Surrogate-model predictions

cubic Ca(110) on a tetragonal Ni3P(101) substrate by ML-estimated r2SCAN+rVV10 -> work of separation 2.72 J/m²
tetragonal Sn(100) on a cubic ThO2(110) substrate by ML-estimated r2SCAN+rVV10 (remark: this method failed a lab check: work of separation) -> work of separation 0.59 J/m²